# A fitted model's guesses for known or invented materials (not calculations)

ML-r²SCAN predicts that glassy silicon tantalum oxynitride (Si₀.₅₇Ta₀.₄₃O₁.₆₃₈N₀.₃₈₄) (remark: a learned potential made the glass) has a predicted Eg including tail states of 2.72 eV.
ML-r²SCAN gives glassy aluminum silicon lanthanum oxynitride (Al₀.₃₈Si₀.₃₂La₀.₃O₀.₈₄₇N₀.₅₄₂) (remark: a learned potential made the glass) a predicted Eg including tail states of 2.97 eV.
ML-HSE06 gives amorphous Tm51Al49 oxynitride with 27% N (remark: a learned potential made the glass) a predicted Eg including tail states of 3.81 eV.
ML-r²SCAN gives glassy silicon lanthanum magnesium tantalum oxynitride (Si₀.₆₅La₀.₁₈Mg₀.₀₉Ta₀.₀₈O₀.₉₈₉N₀.₅₈₁) (remark: a learned potential made the glass) a predicted Eg including tail states of 2.94 eV.
ML-r²SCAN gives amorphous Mg47Si38Al15 oxide (remark: a learned potential made the glass) a predicted Eg including tail states of 4.19 eV.
ML-r²SCAN gives glassy silicon yttrium gallium oxynitride (Si₀.₇Y₀.₂₆Ga₀.₀₄O₁.₂₁₂N₀.₄₂₆) (remark: a learned potential made the glass) a predicted Eg including tail states of 3.69 eV.
ML-HSE06 gives glassy Al₀.₅₄Y₀.₂₇Si₀.₁₉O₁.₅₉ (remark: a learned potential made the glass) a predicted Eg including tail states of 5.45 eV.
ML-HSE06 predicts that amorphous Al75Mg11Ir8Si6 oxide (remark: a learned potential made the glass) has a predicted Eg including tail states of 4.80 eV.